Machine-learning estimates, not calculations

formula  case  theory  binding energy of the neutral pair [eV]
hexagonal GaN  C on Ga's site next to W on Ga's site  ML-HSE06  1.04